{"compound": "MnSi4O10", "space_group": "I41/a, No. 88", "method": "ML-r²SCAN", "bulk modulus K [GPa]": 37.5}
{"compound": "SnRh2La5(001) surface", "space_group": "I4/mcm, No. 140", "method": "ML-r²SCAN", "vacuum work function [eV]": 3.46}